Surrogate-model predictions

Formula & Theory & Remark & Work of separation [J/m²] \\
\hline
HoRh(100) [Pm$\bar{3}$m]/Li(100) [Im$\bar{3}$m] stack & ML-r2SCAN+rVV10 & - & 2.4 \\
C2/m CuAl(11-2) on Fd-3m LiZn(100) & ML-r2SCAN+rVV10 & - & 2 \\
TiB(001) [Pnma]/AlB$_2$(10$\bar{1}$1) [P6/mmm] stack & ML-r2SCAN+rVV10 & - & 3.8 \\
Ti(10$\bar{1}$0) [P6$_3$/mmc]/MoP$_2$(010) [Cmc2$_1$] stack & ML-r2SCAN+rVV10 & - & 4.2 \\
I41/amd YVO4(100) on R-3m Ca2PI(0001) & ML-r2SCAN+rVV10 & - & 0.2 \\
NbIr$_3$(100) [Pm$\bar{3}$m]/CaI$_2$(0001) [P$\bar{3}$m1] stack & ML-r2SCAN+rVV10 & this method failed a lab check: work of separation & 0.5 \\
Pb(100) [Fm$\bar{3}$m]/Si$_2$CN$_4$(100) [Aea2] stack & ML-r2SCAN+rVV10 & this method failed a lab check: work of separation & 0.6 \\
MoP(0001) [P$\bar{6}$m2]/Pd(111) [Fm$\bar{3}$m] stack & ML-r2SCAN+rVV10 & - & 4.7 \\
Mg(0001) [P6$_3$/mmc]/Ac(111) [Fm$\bar{3}$m] stack & ML-r2SCAN+rVV10 & - & 1.5 \\
P63/mmc Ti2GaN(0001) on I4/mcm CoSn2(101) & ML-r2SCAN+rVV10 & - & 3.7 \\
NdSF(001) [P4/nmm]/ZnSb(100) [Pbca] stack & ML-r2SCAN+rVV10 & - & 0.5 \\
Cu$_3$Al(021) [Pmmn]/NbB(001) [Cmcm] stack & ML-r2SCAN+rVV10 & - & 4 \\
IrSi(101) [Pnma]/BaAl$_2$Te$_4$(100) [P4/nbm] stack & ML-r2SCAN+rVV10 & this method failed a lab check: work of separation & 0.7 \\
ZrGeTe$_4$(010) [Cmc2$_1$]/InS(010) [Pnnm] stack & ML-r2SCAN+rVV10 & - & 0.3 \\
Cu$_2$SnTe$_3$(010) [Imm2]/AgScSe$_2$(10$\bar{1}$0) [P$\bar{3}$m1] stack & ML-r2SCAN+rVV10 & this method failed a lab check: work of separation & 0.3 \\
Cu(100) [Fm$\bar{3}$m]/InPO$_4$(011) [Cmcm] stack & ML-r2SCAN+rVV10 & this method failed a lab check: work of separation & 1.3 \\
TaS$_3$(10$\bar{2}$) [P2$_1$/m]/BaHI(001) [P4/nmm] stack & ML-r2SCAN+rVV10 & this method failed a lab check: work of separation & 0.2 \\
YPo(100) [Fm$\bar{3}$m]/SrY$_2$O$_4$(100) [Pnma] stack & ML-r2SCAN+rVV10 & this method failed a lab check: work of separation & 0.7 \\
SrPd$_5$(0001) [P6/mmm]/TiAl$_3$(001) [I4/mmm] stack & ML-r2SCAN+rVV10 & - & 5.1 \\
Pm-3m TiIr3(100) on I41md NbP(001) & ML-r2SCAN+rVV10 & - & 5.5 \\
Nb(110)/spinel-type ZnAl$_2$O$_4$(001) & ML-r2SCAN+rVV10 & this method failed a lab check: a work of adhesion's change between two substrates & 1.6 \\
Sc(0001)/O-terminated delafossite-type PtCoO$_2$(01$\bar{1}$1) & ML-r2SCAN+rVV10 & this method has passed no lab check, and failed one on pairs that react & 5.1 \\
HfZrO$_4$(101) [P$\bar{1}$] [baddeleyite (-101)]/AlInN$_2$(010) [Pmc2$_1$] [wurtzite (10-10)] stack & ML-r2SCAN+rVV10 & - & 2.2 \\
PtS(101) [P4$_2$/mmc]/InOF(011) [Fddd] stack & ML-r2SCAN+rVV10 & - & 1 \\